Approximate values from a learned model (not simulated directly).

With ML-r²SCAN, we obtain for crystalline Nb3TiN4 on amorphous HfO2 (remark: a learned potential made the glass) an unrelaxed W_sep of 1.95 J m-2.